Machine-learning estimates for possibly hypothetical materials (not calculations)

Task: estimate the ML-r2SCAN+rVV10 result for a neutral S monovacancy in orthorhombic BaLaAgS<sub>3</sub> (barium lanthanum silver sulfide) [Cmcm] (S-rich growth conditions).
Answer: E<sub>f</sub> 3.2 eV

Q: What does ML-r2SCAN give for a (110) slab of monoclinic HfV<sub>5</sub>C<sub>3</sub> (hafnium vanadium carbide) [C2/m]?
A: The γ<sub>surf</sub> is 3.0 J m⁻².

Q: What does ML-LDA give for a (116) slab of tetragonal Ba-Rh-In compound BaRh<sub>4</sub>In<sub>3</sub> [I4/mmm]?
A: The γ<sub>surf</sub> is 1.2 J m⁻².

Q: What does ML-r2SCAN+rVV10 give for β-Ba<sub>2</sub>TiO<sub>4</sub>(001) deposited on olivine-type Ca<sub>2</sub>GeO<sub>4</sub>(101), fit 2 (remark: this method failed a lab check)?
A: The work of separation (WoS) is 1.4 J m⁻².

Q: What does ML-HSE06 give for a Li substitutional on Mg in hexagonal MgTe (magnesium telluride) [P6<sub>3</sub>/mmc] (remark: further charges may be stable)?
A: The (0/-1) CTL above the VBM is 0.0 eV.

Task: estimate the ML-r2SCAN+rVV10 result for the (100) surface of Bi4S3F6 [Ama2].
Answer: γ<sub>surf</sub> 0.4 J m⁻²

Q: What does ML-r2SCAN give for orthorhombic Mg-Pb-Au compound Mg<sub>5</sub>Pb<sub>10</sub>Au<sub>6</sub> [Cmcm]?
A: The estimated energy band gap is 0.0 eV.

Q: What does ML-r2SCAN give for non-crystalline MgO–Al<sub>2</sub>O<sub>3</sub>–Ta<sub>2</sub>O<sub>5</sub> (84.4 mol% MgO, 12.7 mol% Al<sub>2</sub>O<sub>3</sub>, 2.9 mol% Ta<sub>2</sub>O<sub>5</sub>) (remark: a learned potential made the glass)?
A: The energy of formation is -2.9 eV/atom.

Q: What does ML-r2SCAN give for non-crystalline B<sub>2</sub>O<sub>3</sub>–Na<sub>2</sub>O–SiO<sub>2</sub> (71.3 mol% B<sub>2</sub>O<sub>3</sub>, 13.9 mol% Na<sub>2</sub>O, 14.8 mol% SiO<sub>2</sub>) (remark: a learned potential made the glass)?
A: The dielectric constant κ (static) is 4.5.

Q: What does ML-r2SCAN give for the AuPd/HfO<sub>2</sub> interface (remark: a learned potential made the glass)?
A: The unrelaxed interfacial separation energy per unit area is 0.9 J m⁻².

Task: estimate the ML-r2SCAN+rVV10 with HSE06 band edges result for the cubic ZnS(100)/cubic SrMnO<sub>3</sub>(100) heterointerface.
Answer: barrier height for holes going from ZnS to SrMnO<sub>3</sub> 0.3 eV

Task: estimate the ML-HSE06 on a learned potential's paths result for Ra vacancy (V<sub>Ra</sub>) diffusion in tetragonal RaO<sub>2</sub> (radium oxide) [I4/mmm] (ion charge: 2, path: the easiest).
Answer: diffusion barrier 1.1 eV